# Learned estimates of DFT results for possibly hypothetical materials

orthorhombic CuO$_4$PdZn (Imma); ML-r2SCAN+U; largest spin moment within a sphere 0.69 μB